A fitted model's guesses for real and hypothetical materials (not calculations):

[ML-r2SCAN] amorphous Al52Si26La22 oxide (remark: a learned potential made the glass): static dielectric constant = 10.5
[ML-r2SCAN] non-crystalline 74.6TeO2·17.3ZrO2·8.1Nb2O5 (remark: a learned potential made the glass): static dielectric constant = 21.9
[ML-r2SCAN] amorphous Sb45Ge24P14Te17 (remark: a learned potential made the glass): static dielectric constant = 38.6
[ML-r2SCAN] non-crystalline Si36N64 (mass density 2.384 g cm⁻³) (remark: a learned potential made the glass): static dielectric constant = 7.8
[ML-r2SCAN] non-crystalline 27.2Ga2O3·19.9In2O3·30.9SiO2·22.1GeO2 (remark: a learned potential made the glass): static dielectric constant = 10.1
[ML-r2SCAN] non-crystalline 50B2O3·33.3SiO2·16.7Al2O3 (remark: a learned potential made the glass): static dielectric constant = 4.03
[ML-r2SCAN] non-crystalline 50Al2O3·13.9B2O3·23SrO·13.1SiO2 (remark: a learned potential made the glass): static dielectric constant = 7.7
[ML-r2SCAN] non-crystalline Si0.97La0.03O0.813N0.781 (remark: a learned potential made the glass): static dielectric constant = 6.82
[ML-r2SCAN] non-crystalline 43.2In2O3·26.3Ga2O3·30.5ZnO (remark: a learned potential made the glass): static dielectric constant = 14.4
[ML-r2SCAN] amorphous Zn64As36 oxide (remark: a learned potential made the glass): static dielectric constant = 11.3
[ML-r2SCAN] amorphous Si58Ta33Ba9 oxide (remark: a learned potential made the glass): static dielectric constant = 8.1
[ML-r2SCAN] non-crystalline 53.8ZnO·38.7GeO2·7.5Al2O3 (remark: a learned potential made the glass): static dielectric constant = 10.4
[ML-r2SCAN] amorphous Zr52Ag48 oxide (remark: a learned potential made the glass): static dielectric constant = 22.0
[ML-r2SCAN] non-crystalline 74.2SnO2·21.4La2O3·4.4In2O3 (remark: a learned potential made the glass): static dielectric constant = 17.4
[ML-r2SCAN] non-crystalline 78.7SrO·9.3La2O3·12TiO2 (remark: a learned potential made the glass): static dielectric constant = 16.0
[ML-r2SCAN] non-crystalline Si0.63B0.24W0.13O0.463N1.031 (remark: a learned potential made the glass): static dielectric constant = 8.0
[ML-r2SCAN] amorphous Ag33Si24Se43 (remark: a learned potential made the glass): static dielectric constant = 14.3
[ML-r2SCAN] non-crystalline Sn46Ge20Te34 (remark: a learned potential made the glass): static dielectric constant = 38.1
[ML-r2SCAN] non-crystalline 29In2O3·55.5TeO2·15.5SnO2 (remark: a learned potential made the glass): static dielectric constant = 16.5
[ML-r2SCAN] non-crystalline 65.8SiO2·24.2B2O3·9.9HfO2 (remark: a learned potential made the glass): static dielectric constant = 4.28
[ML-r2SCAN] amorphous Si71Y22Mg7 oxynitride with 50% N (remark: a learned potential made the glass): static dielectric constant = 10.3
[ML-r2SCAN] amorphous Ag40Si37Ga23 oxide (remark: a learned potential made the glass): static dielectric constant = 9.3
[ML-r2SCAN] amorphous Lu51Ta49 oxynitride with 50% N (remark: a learned potential made the glass): static dielectric constant = 21.6
[ML-r2SCAN] amorphous Si72Zr18Ca5Al5 oxynitride with 64% N (remark: a learned potential made the glass): static dielectric constant = 10.8
[ML-r2SCAN] non-crystalline 49.3Ga2O3·31.3TiO2·19.4ZrO2 (remark: a learned potential made the glass): static dielectric constant = 15.4
[ML-r2SCAN] non-crystalline La0.53Al0.33Si0.14O0.483N0.725 (remark: a learned potential made the glass): static dielectric constant = 21.3
[ML-r2SCAN] non-crystalline 37.9Nb2O5·62.1ZrO2 (remark: a learned potential made the glass): static dielectric constant = 23.4
[ML-r2SCAN] amorphous As26Si6Sb68 (remark: a learned potential made the glass): static dielectric constant = 32.9
[ML-r2SCAN] amorphous Ge21As49Te30 (remark: a learned potential made the glass): static dielectric constant = 19.5
[ML-r2SCAN] non-crystalline Al0.76Ba0.24O0.552N0.552 (remark: a learned potential made the glass): static dielectric constant = 11.6
[ML-r2SCAN] non-crystalline 78HfO2·17.1Ta2O5·4.9Al2O3 (remark: a learned potential made the glass): static dielectric constant = 18.2
[ML-r2SCAN] amorphous Si19Se43Te38 (remark: a learned potential made the glass): static dielectric constant = 12.0